A fitted model's guesses for possibly hypothetical materials

Ba2Cu2(SO4)Se2 (C2), (22-3) surface by an ML model of the study of adsorption in HSE06+D4 (starting from r²SCAN's structures) -> OH adsorption energy (HSE06+D4) 0.38 eV
LaThPb6 (P4/mmm), (101) surface by an ML model of the study of adsorption in HSE06+D4 (starting from r²SCAN's structures) -> E$_{ads}$(O) from HSE06+D4 -1.56 eV
Ca$_2$Ir$_2$Ti(11$\bar{1}$) surface (C2/c, no. 15) by ML-RPBE -> RPBE adsorption energy of HCOO -3.17 eV
Na$_2$TlInO$_4$(20$\bar{1}$) surface (P2/m, no. 10) by ML-RPBE -> RPBE adsorption energy of COOH -0.17 eV
Hf3CN2 (P-3m1), (10-11) surface by an ML model of the study of adsorption in HSE06 (starting from r²SCAN's structures) -> adsorption energy E$_{ads}$ of H at the HSE06 level -0.83 eV
Rh$_4$Pd$_2$Sn$_5$(112) surface (I4mm, no. 107) by ML-r2SCAN -> adsorption energy E$_{ads}$ of F at the r2SCAN level -0.45 eV
Ag4USe5 (I4/m), (101) surface by an ML model of the study of adsorption in HSE06+D4 (starting from r²SCAN's structures) -> OH adsorption energy (HSE06+D4) 0.60 eV
Ta$_2$MoRh(001) surface (Pmma, no. 51) by ML-BEEF-vdW, on RPBE's structures -> BEEF-vdW hydrogen adsorption energy E$_{ads}$ -0.54 eV